{"compound": "Cs2MgF4", "space_group": "Fd-3m", "method": "ML-r2SCAN+rVV10", "electron band mass [mₑ]": 0.46}
{"compound": "Ba3MgTiGe2O10", "space_group": "P2/m", "method": "ML-r2SCAN", "electron band mass [mₑ]": 3.3}